| crystal | symmetry | functional | static permittivity |
|---|---|---|---|
| AgMg2GaS4 | I-42m | ML-r²SCAN | 7.3 |
| Na5Fe2Se2O9 | P312 | ML-r2SCAN+U and HSE06 | 10.5 |